Machine-learning estimates, not calculations

crystal & symmetry & system & theory & remark & result \\
\hline
rock-salt MgO & - & Cd_Mg-Fe_i complex & ML-estimated HSE06 & shallow levels aren't counted & +1/0 charge-state transition energy above the VBM 4.77 eV \\
c-In2O3 & - & C on In's site next to N on O's site & ML-predicted HSE06 & shallow levels aren't counted & E(+5/+4) − E_VBM 0.45 eV \\
beta-Ga2O3 & C2/m & Nb occupying one Ga site directly beside a single Fe interstitial & ML-HSE06 & - & binding energy (positive if they attract) (Nb_Ga(+2) + Fe_i(+2) → Nb_Ga–Fe_i(+4)) -1.3 eV \\
4H-SiC & - & Cu in place of one Si atom next to N substituting for C & ML-predicted HSE06 & - & binding energy with the Fermi level at the valence band's top 0.77 eV \\
wurtzite GaN & - & H interstitial and the As-on-Ga substitution on neighbouring sites & ML-HSE06 & shallow levels aren't counted & location of ε(+3/+1) above the valence band edge 1.34 eV \\
α-quartz SiO2 & - & Sr_Si substitutional defect adjacent to Al substituting for Si & surrogate HSE06 & shallow levels aren't counted & ε(+2/+1) − E_V 0.22 eV \\
wurtzite AlN & P63mc & nearest-neighbour pair of Mn occupying one Al site and an interstitial Fe atom & estimated HSE06 & - & binding energy for Mn_Al(-1) + Fe_i(+1) → Mn_Al–Fe_i(0) 1.28 eV \\
α-quartz GeO2 & P3121 & extra Li atom between lattice sites with F occupying one O site as its nearest neighbour & estimated HSE06 & - & fixed-charge binding energy (q = 0) 1.51 eV \\
baddeleyite-type HfO2 & - & nearest-neighbor pair of a potassium atom at an interstitial site and cadmium on the hafnium site & ML-estimated HSE06 & shallow levels aren't counted & (+1/-1) level measured from the valence band maximum 0.87 eV \\
zinc-blende BAs & - & Si on the B site paired with Sn on the B site & estimated HSE06 & shallow levels aren't counted & +2/+1 thermodynamic level (from VBM) 1.72 eV \\
diamond cubic silicon & Fd$\bar{3}$m, #227 & titanium at a substitutional site adjacent to vanadium at an interstitial site & ML-predicted HSE06 & shallow levels aren't counted & E(1+/0) - E$_{VBM}$ 1 eV \\
fluorite CeO2 & - & Ca on Ce's site next to N on O's site & ML-estimated HSE06 & - & pair binding energy (Ca_Ce(-2) + N_O(+5) → Ca_Ce–N_O(+3)) 2.3 eV \\
wurtzite ZnO & - & complex of Si occupying one Zn site and Lu on the Zn sublattice at nearest-neighbour separation & surrogate HSE06 & - & binding energy for Lu_Zn(+1) + Si_Zn(+2) → Lu_Zn–Si_Zn(+3) -0.89 eV \\
sinoite (Si2N2O) & - & Cl at an interstitial site next to Ca occupying one Si site & ML-estimated HSE06 & - & binding energy (positive if they attract) (Ca_Si(-2) + Cl_i(0) → Ca_Si–Cl_i(-2)) 1.08 eV \\
hexagonal La2O3 & - & one Si atom in place of a host O atom in the first coordination shell of one Sr atom in place of a host La atom & surrogate HSE06 & - & energy lowering upon pairing, Si_O(+4) + Sr_La(-1) → Si_O–Sr_La(+3) 1 eV \\
theta-Al2O3 & C2/m & silicon atom occupying an aluminum site next to a chlorine atom at an interstitial site & ML-predicted HSE06 & shallow levels aren't counted & ε(+2/+1) referenced to the valence band edge 1.77 eV \\